Calculated results with some random noise added

1. ferroelectric orthorhombic hafnium dioxide, Y-Ti pair (Y_Hf–Ti_Hf): approximate hybrid DFT (HSE06) transition level above valence band (-1/-2) 4.53 eV
2. 4H-carborundum, O-F pair (O_i–F_C): approximate hybrid DFT (HSE06) transition level above valence band (+1/0) 3.15 eV